Q: What does ML-r²SCAN+rVV10 give for amorphous ZrYHfOxNy (Zr:Y:Hf = 47:31:22, O:N = 53:47) (remark: a learned potential made the glass)?
A: The density (d) is 6.34 g/cm³.

Task: estimate the ML-r²SCAN+rVV10 result for amorphous Ta0.83W0.13Pb0.04O2.505 (remark: a learned potential made the glass).
Answer: density (d) 7.17 g/cm³

Task: estimate the ML-r²SCAN+rVV10 result for amorphous Ca0.86Zr0.14O1.14 (remark: a learned potential made the glass).
Answer: density (d) 3.28 g/cm³

Q: What does ML-r²SCAN+rVV10 give for amorphous Si77Nb23 oxynitride with 24% N (remark: a learned potential made the glass)?
A: The density (d) is 3.07 g/cm³.

Task: estimate the ML-r²SCAN+rVV10 result for amorphous Si64Nb13Al12Fe11 oxide (remark: a learned potential made the glass).
Answer: density (d) 2.75 g/cm³

Q: What does ML-DFT-r2SCAN give for amorphous B12Si78W10 (remark: a learned potential made the glass)?
A: The density (d) is 4.99 g/cm³.

Task: estimate the ML-r²SCAN+rVV10 result for amorphous Al0.46Zr0.38Sc0.16O1.69 (remark: a learned potential made the glass).
Answer: density (d) 4.30 g/cm³

Q: What does ML-r²SCAN+rVV10 give for amorphous Si65Ni35 oxide (remark: a learned potential made the glass)?
A: The density (d) is 2.86 g/cm³.